- molybdenum diselenide (No. 194), Ta incorporated on the Mo sublattice ($\mathrm{Ta_{Mo}}$): ML-r2SCAN+rVV10 with HSE06 band edges (remark: further charges may be stable) transition level above valence band (0/-1) 0.10 eV
- SiH$_{6}$CaN$_{2}$O$_{10}$Re$_{2}$ (No. 2): ML-r2SCAN+rVV10 shear modulus 14.3 GPa
- Ta$_{2}$In$_{3}$Cu$_{3}$S$_{8}$ (No. 5), T/K = 300: ML-DFT (r2SCAN) isotopically pure lattice thermal conductivity 0.42 W/(m K)
- CuNd2SbSe5 (Pnma, #62): ML-HSE06, on the structure from r2SCAN+rVV10 electronic permittivity in HSE06 12.0